Estimates from a network trained on simulations.

Calculations on BaGa(NdO₃)F₂ [P6₃/m] with ML-DFT-r2SCAN yield a static dielectric constant of 15.

Calculations on Rb₂MoSe₂S [C2/m] with ML-DFT-r2SCAN yield a static dielectric constant of 7.